Estimates, from a fitted model

Columns: ML-estimated band gap [eV]; ML-estimated volume per atom [Å³]
cadmium silver sulfide (Cd$_3$Ag$_2$S$_4$) (C2/c), 1.77 22.3
Imma KB15, 0.71 8.42
InSb$_{0.9}$P$_{0.1}$, 0.20 33.1
cadmium copper chromium oxide (Cd$_{0.08}$Cu$_{0.92}$Cr$_2$O$_4$), 1.75 10.18
K2ZnGe3Se8, 2.31 28.1
Cs0.69Rb0.31CeP2S6, 2.57 26.3
Ag$_2$Al$_2$TmDyS$_7$, 2.61 21.4
Rb$_{0.92}$Cu$_{0.08}$SbTe$_2$, 0.68 37.4